These calculated values have been blurred a little, so none is exact.

With the approximate r2SCAN meta-GGA functional, the activation barrier for 3D migration (upper bound) for In migration by the vacancy mechanism in ZrO2 (P21/c, monoclinic, on Zr's site, paired with a vacancy of Zr, charge -5) (remark: The guest and the vacancy have formal charges of one sign, so they may repel, and be kept together only by the definition) works out to 3.3 eV.
Modelling In0.625Al0.25Ga0.125P/In0.75Al0.25As0.8125P0.1875 on InP(001) with approximate HSE06+SOC, one finds that the band offset VBM(first layer) − VBM(second layer) is -0.46 eV.
With the approximate r2SCAN with hybrid band edges functional, the band offset VBM(semiconductor) − VBM(insulator) for an a-Be0.7Sr0.3O gate dielectric on GaN (remark: a learned potential made the glass) works out to 1.26 eV.
Based on approximate r2SCAN+rVV10, the rigid work of separation for monolayer BiOBr on Hf(0001) is estimated at about 0.27 J/m².
